Throughout this document, values are a machine-learned model's estimates of what the named functional would produce, not calculations or measurements. Some random noise has been added.

Q: What is the ML-predicted HSE06 capture energy (drop in energy on adding one neutral interstitial to the neutral cluster) for the Ge4V complex in diamond cubic Si with an interstitial titanium atom attached? A: about 3.06 eV.
In ML-predicted r²SCAN, the work of separation associated with TiN(001) in contact with SiO₂(001) (α-cristobalite structure) across an interface containing sulfur at 0.60 monolayer coverage (remark: not checked against measurements) is about 0.5 J m-2.
For a system consisting of one aluminum atom in place of a host Si atom placed at the In-on-Si(110) interface (remark: an idealized interface), the ML-predicted r²SCAN segregation energy (final minus initial energy as the dopant leaves the semiconductor interior for the best interface site) is about -1.1 eV.
For the relaxed interfacial work of separation of Au(111) in contact with RuO₂(101) (rutile type) across an interface containing carbon at 0.46 monolayer coverage (remark: not checked against measurements), ML-predicted r²SCAN yields 0.2 J m-2.
Method: ML-predicted r2SCAN+rVV10; property: interfacial work of separation (both surfaces relaxed, impurity retained by the one that binds it more strongly); structure: Ni(111) deposited over 9.4e14 aluminum atoms per square centimetre on MgGa₂O₄(001) (spinel type) (remark: this method failed a lab check: a work of adhesion's change between two substrates); value: 1.9 J m-2.
Q: What is the ML-predicted r²SCAN interfacial work of separation for the Ag(111)/Ta₂O₅(100) (B-type pentoxide type) boundary decorated with 6.6 atoms/nm² of oxygen (remark: not checked against measurements)? A: about 0.80 J m-2.
The ML-predicted r2SCAN+rVV10 number for the relaxed separation energy per unit area of the Ga(010)/Nb₂O₅(111) (B-type pentoxide type) interface with 7.9 carbon atoms per square nanometre (remark: this method failed a lab check: a work of adhesion's change between two substrates) is 0.80 J m-2.
Going by ML-predicted HSE06, the sequential binding energy (energy with which the preformed neutral cluster holds one further neutral interstitial) for the complex formed when an interstitial nickel atom joins a vacant site bordered by one In in substitutional positions in diamond cubic Si (Fd-3m) should be 2.4 eV.
